Values estimated by a neural network for materials that may not exist (not simulated directly):

When Tl7Cd3Br13 (I4/mcm) is calculated with ML-r2SCAN+rVV10, the isochoric specific heat capacity (298 K) is 0.200 J g⁻¹ K⁻¹.

When Co2Se2O5Cl2 (P-4, no. 81) is calculated with ML-r2SCAN, the predicted hydrostatic deformation potential of the gap (dE_g/dlnV) is 0.89 eV.